Machine-learning estimates for materials that may not exist.

Q: What does ML-r2SCAN meta-GGA give for Au$_{14}$Pd$_3$Sc$_3$Sr$_{11}$ [Amm2, orthorhombic]?
A: The reflectance at a wavelength of 633 nm is 54.1 %.

Q: What does ML-r2SCAN+rVV10 give for Bi$_6$InAlNb$_2$ [R3m, rhombohedral]?
A: The reflectance at a wavelength of 633 nm is 55.6 %.

Task: estimate the ML-r2SCAN meta-GGA result for FeY$_6$As$_2$Se$_3$ [C2/m, monoclinic].
Answer: reflectance at a wavelength of 633 nm 29.8 %

Task: estimate the ML-r2SCAN meta-GGA result for Cu$_4$CsSe$_3$ [P4/mmm, tetragonal].
Answer: reflectance at a wavelength of 633 nm 19.2 %

Task: estimate the ML-r2SCAN meta-GGA result for YFe5Cu4B [P4/n].
Answer: reflectance at a wavelength of 633 nm 58.6 %

Task: estimate the ML-r2SCAN meta-GGA result for MgRuIrP2 [I-4m2].
Answer: reflectance at a wavelength of 633 nm 47.5 %

Q: What does ML-r2SCAN meta-GGA give for Nb2TaGa2 [P4/mbm]?
A: The reflectance at a wavelength of 633 nm is 49.0 %.

Q: What does ML-r2SCAN meta-GGA give for ReTi$_3$YbCa$_{14}$O$_{21}$ [P4/mmm, tetragonal]?
A: The reflectance at a wavelength of 633 nm is 10.8 %.